Approximate values: calculated results with some random noise added.

In the approximate r²SCAN description of In migration by the vacancy mechanism in Ta (Im-3m, bcc, on Ta's site, paired with a vacancy of Ta), the activation energy of diffusion is 3.94 eV.
Based on approximate r²SCAN, the activation energy of diffusion for the Au–vacancy pair moving on the Rh sublattice in fcc Rh is estimated at 3.47 eV.
System: Au migration by the vacancy mechanism in W (Im-3m, bcc, on W's site, paired with a vacancy of W); functional: approximate r²SCAN; activation energy of diffusion: about 4.86 eV.
We report the approximate r²SCAN activation energy of diffusion for Pd migration by the vacancy mechanism in Mo (Im-3m, bcc, on Mo's site, paired with a vacancy of Mo) as about 3.95 eV.
If approximate r²SCAN is used for the Ag–vacancy pair moving on the Nb sublattice in bcc Nb, the resulting activation energy of diffusion is 3.51 eV.
Going by approximate r²SCAN, the activation energy of diffusion for the In–vacancy pair moving on the Ti sublattice in hcp Ti should be 3.29 eV.
Property: activation energy of diffusion; system: the Ta–vacancy pair moving on the Ti sublattice in hcp Ti; approximate r²SCAN value: about 2.06 eV.
The approximate r²SCAN functional places the activation energy of diffusion for the Ta–vacancy pair moving on the Ni sublattice in fcc Ni at 2.3 eV.
For the Pt–vacancy pair moving on the Au sublattice in fcc Au, the activation energy of diffusion at the approximate r²SCAN level of theory is about 1.81 eV.
Modelling the vanadium–vacancy pair moving on the Ag sublattice in fcc Ag with approximate r²SCAN, one finds that the activation energy of diffusion is about 1.44 eV.
